Br3 Cl2 Cs4 I3 Sn2 (I-4m2, no. 119) / ML-r²SCAN+rVV10 / density of states effective mass for electrons: 0.87 m_e